Predictions of a model fitted to DFT for known or invented materials (not calculations)

compound  theory  remark  hole barrier from the first layer into the second [eV]
AlSb₀.₃₁₂₅As₀.₆₈₇₅/Ga₀.₈₇₅In₀.₁₂₅Sb heterostructure, strained to AlAs₀.₈₇₅Sb₀.₁₂₅ (001)  ML-HSE06 with spin–orbit coupling  this method failed a lab check  -1.2
GaSb₀.₆₈₇₅As₀.₃₁₂₅/In₀.₁₈₇₅Al₀.₈₁₂₅As₀.₈₇₅P₀.₁₂₅ heterostructure, strained to InP (001)  ML-HSE06 with spin–orbit coupling  this method failed a lab check  1.0
In0.3125Ga0.6875As/InAs0.0625P0.9375 on InP(001)  ML-HSE06 with spin–orbit coupling  this method failed a lab check  0.5
Si/Si₀.₄₀₆₂₅Ge₀.₅₆₂₅Sn₀.₀₃₁₂₅ heterostructure, strained to Al₀.₈₇₅Ga₀.₁₂₅P (001)  ML-HSE06 with spin–orbit coupling  this method failed a lab check  -0.7
InAs/In₀.₆₈₇₅Al₀.₃₁₂₅As₀.₅₆₂₅Sb₀.₄₃₇₅ heterostructure, strained to GaSb (001)  ML-HSE06 with spin–orbit coupling  this method failed a lab check  -0.2
Cd₀.₁₂₅Zn₀.₈₇₅Se/Zn₀.₇₅Mg₀.₂₅S₀.₃₇₅Se₀.₆₂₅ heterostructure, strained to ZnSe (001)  ML-HSE06 with spin–orbit coupling  this method failed a lab check  0.4
Ge₀.₈₄₃₇₅Si₀.₁₅₆₂₅/Sn₀.₀₃₁₂₅Si₀.₉₆₈₇₅ heterostructure, strained to Ge (001)  ML-HSE06 with spin–orbit coupling  this method failed a lab check  0.4
Ga₀.₄₃₇₅In₀.₅₆₂₅As/In₀.₄₃₇₅Al₀.₅₆₂₅As₀.₄₃₇₅P₀.₅₆₂₅ heterostructure, strained to GaAs (001)  ML-HSE06 with spin–orbit coupling  this method failed a lab check  0.7
In0.75Ga0.25As0.625P0.375/InP on GaSb(001)  ML-HSE06 with spin–orbit coupling  this method failed a lab check  0.3
Ga₀.₈₁₂₅In₀.₁₈₇₅N/Al₀.₈₇₅In₀.₁₂₅N heterostructure, strained to Al₀.₁₈₇₅Ga₀.₈₁₂₅N (0001)  ML-HSE06 with spin–orbit coupling  this method failed a lab check  0.7
Ga₀.₈₇₅In₀.₁₂₅P/InP₀.₈₁₂₅As₀.₁₈₇₅ heterostructure, strained to InP (001)  ML-HSE06 with spin–orbit coupling  this method failed a lab check  0.2
Cd₀.₄₃₇₅Hg₀.₅₆₂₅Se/Mg₀.₁₈₇₅Cd₀.₈₁₂₅Se heterostructure, strained to In₀.₈₇₅Al₀.₁₂₅As (001)  ML-HSE06 with spin–orbit coupling  this method failed a lab check  0.5
In0.5Al0.125Ga0.375As/Cd0.4375Mg0.5625S0.4375Se0.5625 on InP(001)  ML-HSE06 with spin–orbit coupling  this method failed a lab check  1.5
Ga₀.₂₅Al₀.₇₅As/AlP₀.₅₆₂₅As₀.₄₃₇₅ heterostructure, strained to AlAs₀.₇₇Sb₀.₂₃ (110)  ML-HSE06 with spin–orbit coupling  this method failed a lab check  0.3
Si/GaAs heterostructure, strained to Si (110)  ML-HSE06 with spin–orbit coupling  this method failed a lab check  -0.5
In0.25Al0.75Sb/InSb on Zn0.375Cd0.625Te(001)  ML-HSE06 with spin–orbit coupling  this method failed a lab check  -0.5